Estimates from a network trained on simulations for possibly hypothetical materials.

crystal & method & remark & work per unit area to separate the interface into two free surfaces [J/m2] \\
\hline
CdS (11-20) [P63mc]/Xe (110) [Fm-3m] & ML-r2SCAN+rVV10 & this method failed a lab check & 0.13 \\